# Approximate values from a learned model for materials that may not exist (not simulated directly)

Within ML-HSE06 with spin–orbit coupling, the GaAsSb (Sb content 12.5%)/CdMgS (Cd content 56.25%) heterojunction on GaAs(001) (remark: this method failed a lab check) is found to have a CBO (Cd0.5625Mg0.4375S relative to GaAs0.875Sb0.125) of -0.13 eV.

the GaSb/InGaSb (In content 37.5%) heterojunction on AlAs(001) was studied in ML-HSE06 with spin–orbit coupling (remark: this method failed a lab check), where its VBO (GaSb relative to In0.375Ga0.625Sb) equals -0.13 eV.

the Ir2Si(010)/NaAlF4(010) interface was studied in ML-r²SCAN+rVV10 with HSE06 band edges (remark: this method failed a lab check), where its φ_Bn equals 4.22 eV.

Within ML-r²SCAN+rVV10, I4/mmm TiAl3(112) on Fm-3m PbSe(110) (remark: this method failed a lab check) is found to have an ideal work of separation of 1.23 J m-2.

Within ML-r2SCAN, Ca3Al in contact with amorphous Al2O3 (remark: a learned potential made the glass; this method failed a lab check) is found to have a Φ_m,eff of 3.24 eV.

Within ML-PBEsol, SrTl12Cd3Hg2O12 [P21/c] is found to have a bulk elastic modulus of 33.6 GPa.

Within ML-r2SCAN, TiNb4Sn [Cmmm] is found to have a shear elastic modulus of 54 GPa.

Within ML-r2SCAN, the ZrTa2GaC2 (0001) surface [P63/mmc] is found to have an E_surf of 2.43 J m-2.

Within ML-RPBE, the Cu3Zn2 (0 0 1) surface [P41212] is found to have a DFT (RPBE) adsorption energy for H* of 0.06 eV.

the SrAu4Ti (10-13) surface [P-6m2] was studied in ML-r2SCAN, where its E_surf equals 0.97 J m-2.

amorphous P37Al34Si29 oxide was studied in ML-r²SCAN with HSE06's shift (remark: a learned potential made the glass; this method failed a lab check), where its predicted Tauc band gap equals 7.19 eV.

the Mg2SiS4 (1 0 0) surface [Pnma] was studied in ML-r2SCAN, where its E_vac − E_VBM equals 6.80 eV.